# Neural-network predictions for known or invented materials (not calculations)

With ML-DFT-r2SCAN, we obtain for IrMg on a-Al₂O₃, with 4.5 O/nm² at the interface (remark: a learned potential made the glass) an unrelaxed W_ad of 3.15 J/m².
With ML-DFT-r2SCAN, we obtain for the (112̄0) facet of actinium(III) fluoride (AcF₃) (No. 165) a surface energy σ of 0.62 J/m².
With ML-r2SCAN with HSE06's shift, we obtain for amorphous Hf44Zr33Al23 oxide (remark: a learned potential made the glass; this method failed a lab check) an estimated Tauc-plot optical bandgap of 5.34 eV.
Calculations on amorphous Si₀.₈₈Y₀.₁₂O₀.₈₁₄N₀.₇₅₁ with ML-DFT-r2SCAN (remark: a learned potential made the glass) yield a dielectric constant κ (static) of 7.8.
Calculations on Au at the O position in yttrium(III) phosphate (YPO₄) (No. 141) (under the most favorable growth conditions for the defect) with ML-r2SCAN with HSE06 band edges (remark: further charges may be stable) yield a defect formation enthalpy with the Fermi energy at midgap of 4.12 eV.
Calculations on a single calcium impurity atom in germanium (Ge) (No. 166) with ML-r2SCAN+rVV10 yield a heat of solution ΔH_sol from the pure element of 0.46 eV.
Calculations on In₂Pt₂Sn₂SrW₂ (No. 139) with ML-DFT-r2SCAN yield a Drude plasma energy ħΩ_p of 3.57 eV.
With ML-r2SCAN+rVV10, we obtain for the interface between Ta(110) and BeAl₂O₄(100) (olivine type) (remark: this method failed a lab check) an ideal work of separation of 2.05 J/m².